β-Al1.5Ga0.5O3/β-Al0.75Ga1.25O3 on β-Al1.5In0.5O3(−201) by an ML model of a dielectric-dependent hybrid + SOC (remark: this method failed a lab check) => valence-band offset (β-Al1.5Ga0.5O3 minus β-Al0.75Ga1.25O3) -0.26 eV
β-(InxGa1−x)2O3 (x = 0.125)/β-ScLuO3 interface on β-Ga2O3(001) by an ML model of a dielectric-dependent hybrid + SOC (remark: this method failed a lab check) => valence-band offset (β-In0.25Ga1.75O3 minus β-ScLuO3) -0.49 eV
β-Al0.75In0.5Ga0.75O3/β-AlxIn1−xGaO3 (x = 0.75) interface on β-Al0.5Ga1.5O3(−201) by an ML model of a dielectric-dependent hybrid + SOC (remark: this method failed a lab check) => valence-band offset (β-Al0.75In0.5Ga0.75O3 minus β-Al0.75In0.25GaO3) 0.27 eV
PbTiO3/SrxCa1−xTiO3 (x = 0.5) interface on NaSbO3(001) by an ML model of a dielectric-dependent hybrid + SOC (remark: this method failed a lab check) => valence-band offset (PbTiO3 minus Sr0.5Ca0.5TiO3) 1.18 eV
Sr0.5Pb0.5HfO3/LaLuO3 on PbHf0.25Sn0.75O3(001) by an ML model of a dielectric-dependent hybrid + SOC (remark: this method failed a lab check) => valence-band offset (Sr0.5Pb0.5HfO3 minus LaLuO3) 0.31 eV
KTaO3/BiGaO3 interface on SrTi0.5Ge0.5O3(001) by an ML model of a dielectric-dependent hybrid + SOC (remark: this method failed a lab check) => valence-band offset (KTaO3 minus BiGaO3) -1.08 eV
β-Al1.25In0.25Ga0.5O3/β-(AlxGa1−x)2O3 (x = 0.125) interface on β-Al1.25Ga0.75O3(001) by an ML model of a dielectric-dependent hybrid + SOC (remark: this method failed a lab check) => valence-band offset (β-Al1.25In0.25Ga0.5O3 minus β-Al0.25Ga1.75O3) -0.16 eV
AgTaO3/BaSn0.25Ti0.75O3 on AgTaO3(001) by an ML model of a dielectric-dependent hybrid + SOC (remark: this method failed a lab check) => valence-band offset (AgTaO3 minus BaSn0.25Ti0.75O3) 0.57 eV
β-(AlxGa1−x)2O3 (x = 0.75)/β-(AlxIn1−x)2O3 (x = 0.75) interface on β-Al0.75In0.25GaO3(001) by an ML model of a dielectric-dependent hybrid + SOC (remark: this method failed a lab check) => valence-band offset (β-Al1.5Ga0.5O3 minus β-Al1.5In0.5O3) -0.06 eV
β-Al1.5In0.25Ga0.25O3/β-AlIn0.25Ga0.75O3 on β-Al0.25In0.25Ga1.5O3(010) by an ML model of a dielectric-dependent hybrid + SOC (remark: this method failed a lab check) => valence-band offset (β-Al1.5In0.25Ga0.25O3 minus β-AlIn0.25Ga0.75O3) -0.12 eV
La0.5Bi0.5Al0.75Sc0.25O3/SrHfxSn1−xO3 (x = 0.25) interface on PbTiO3(001) by an ML model of a dielectric-dependent hybrid + SOC (remark: this method failed a lab check) => valence-band offset (La0.5Bi0.5Al0.75Sc0.25O3 minus SrHf0.25Sn0.75O3) 0.95 eV
PbSnxTi1−xO3 (x = 0.5)/CaHfO3 interface on PbSn0.75Ti0.25O3(001) by an ML model of a dielectric-dependent hybrid + SOC (remark: this method failed a lab check) => valence-band offset (PbSn0.5Ti0.5O3 minus CaHfO3) 1.04 eV
β-Al0.25In0.25Ga1.5O3/β-(AlxGa1−x)2O3 (x = 0.75) interface on β-Al0.75In0.25GaO3(010) by an ML model of a dielectric-dependent hybrid + SOC (remark: this method failed a lab check) => valence-band offset (β-Al0.25In0.25Ga1.5O3 minus β-Al1.5Ga0.5O3) 0.16 eV
β-Al0.25In0.25Ga1.5O3/β-(AlxGa1−x)2O3 (x = 0.25) interface on β-AlGaO3(010) by an ML model of a dielectric-dependent hybrid + SOC (remark: this method failed a lab check) => valence-band offset (β-Al0.25In0.25Ga1.5O3 minus β-Al0.5Ga1.5O3) 0.00 eV
β-Al1.25In0.25Ga0.5O3/β-Al0.75In0.5Ga0.75O3 interface on β-Al0.5Ga1.5O3(001) by an ML model of a dielectric-dependent hybrid + SOC (remark: this method failed a lab check) => valence-band offset (β-Al1.25In0.25Ga0.5O3 minus β-Al0.75In0.5Ga0.75O3) -0.37 eV
AgNbO3/KNbO3 interface on Ba0.5Sr0.5TiO3(001) by an ML model of a dielectric-dependent hybrid + SOC (remark: this method failed a lab check) => valence-band offset (AgNbO3 minus KNbO3) 0.72 eV
SrHfxTi1−xO3 (x = 0.75)/SrHfO3 interface on Ba0.5Pb0.5ZrO3(001) by an ML model of a dielectric-dependent hybrid + SOC (remark: this method failed a lab check) => valence-band offset (SrHf0.75Ti0.25O3 minus SrHfO3) 0.30 eV
La0.5Bi0.5LuO3/SrZr0.5Sn0.5O3 on NdScO3(001) by an ML model of a dielectric-dependent hybrid + SOC (remark: this method failed a lab check) => valence-band offset (La0.5Bi0.5LuO3 minus SrZr0.5Sn0.5O3) 1.59 eV
BaHfxTi1−xO3 (x = 0.25)/Sr0.5Pb0.5Sn0.75Ge0.25O3 interface on YInO3(001) by an ML model of a dielectric-dependent hybrid + SOC (remark: this method failed a lab check) => valence-band offset (BaHf0.25Ti0.75O3 minus Sr0.5Pb0.5Sn0.75Ge0.25O3) -0.49 eV
SrSnO3/BaZrxHf1−xO3 (x = 0.75) interface on LaYO3(001) by an ML model of a dielectric-dependent hybrid + SOC (remark: this method failed a lab check) => valence-band offset (SrSnO3 minus BaZr0.75Hf0.25O3) -0.14 eV
BaSnxTi1−xO3 (x = 0.25)/BaxSr1−xZrO3 (x = 0.5) interface on GaScO3(001) by an ML model of a dielectric-dependent hybrid + SOC (remark: this method failed a lab check) => valence-band offset (BaSn0.25Ti0.75O3 minus Ba0.5Sr0.5ZrO3) 0.37 eV
β-Al1.5Ga0.5O3/β-AlIn0.5Ga0.5O3 on β-Al0.75Ga1.25O3(001) by an ML model of a dielectric-dependent hybrid + SOC (remark: this method failed a lab check) => valence-band offset (β-Al1.5Ga0.5O3 minus β-AlIn0.5Ga0.5O3) -0.45 eV
SrHfO3/SrxPb1−xSnO3 (x = 0.5) interface on Ba0.5Pb0.5Hf0.25Ti0.75O3(001) by an ML model of a dielectric-dependent hybrid + SOC (remark: this method failed a lab check) => valence-band offset (SrHfO3 minus Sr0.5Pb0.5SnO3) -0.91 eV
β-Al1.25In0.5Ga0.25O3/β-Sc2O3 interface on β-Al0.25In0.25Ga1.5O3(001) by an ML model of a dielectric-dependent hybrid + SOC (remark: this method failed a lab check) => valence-band offset (β-Al1.25In0.5Ga0.25O3 minus β-Sc2O3) -0.17 eV
SrSnO3/SrTiO3 on BiSc0.25In0.75O3(001) by an ML model of a dielectric-dependent hybrid + SOC (remark: this method failed a lab check) => valence-band offset (SrSnO3 minus SrTiO3) -0.96 eV
PbTi0.25Ge0.75O3/AgTaO3 on CaTiO3(001) by an ML model of a dielectric-dependent hybrid + SOC (remark: this method failed a lab check) => valence-band offset (PbTi0.25Ge0.75O3 minus AgTaO3) 0.14 eV
BiScO3/K0.5Na0.5Ta0.25Nb0.75O3 on SrTiO3(001) by an ML model of a dielectric-dependent hybrid + SOC (remark: this method failed a lab check) => valence-band offset (BiScO3 minus K0.5Na0.5Ta0.25Nb0.75O3) 0.93 eV
CaHfO3/NaTaxNb1−xO3 (x = 0.25) interface on PbSnO3(001) by an ML model of a dielectric-dependent hybrid + SOC (remark: this method failed a lab check) => valence-band offset (CaHfO3 minus NaTa0.25Nb0.75O3) -0.61 eV
NaTa0.25Sb0.75O3/Ba0.5Sr0.5TiO3 on SrZr0.75Sn0.25O3(001) by an ML model of a dielectric-dependent hybrid + SOC (remark: this method failed a lab check) => valence-band offset (NaTa0.25Sb0.75O3 minus Ba0.5Sr0.5TiO3) -0.68 eV
KxAg1−xNbO3 (x = 0.5)/SrSnO3 interface on La0.5Bi0.5Al0.75Sc0.25O3(001) by an ML model of a dielectric-dependent hybrid + SOC (remark: this method failed a lab check) => valence-band offset (K0.5Ag0.5NbO3 minus SrSnO3) 1.34 eV
LaxBi1−xScO3 (x = 0.5)/KxAg1−xTaO3 (x = 0.5) interface on KTaO3(001) by an ML model of a dielectric-dependent hybrid + SOC (remark: this method failed a lab check) => valence-band offset (La0.5Bi0.5ScO3 minus K0.5Ag0.5TaO3) 0.71 eV
β-AlxIn1−xGaO3 (x = 0.5)/β-(AlxGa1−x)2O3 (x = 0.25) interface on β-Al0.25In0.25Ga1.5O3(010) by an ML model of a dielectric-dependent hybrid + SOC (remark: this method failed a lab check) => valence-band offset (β-Al0.5In0.5GaO3 minus β-Al0.5Ga1.5O3) 0.11 eV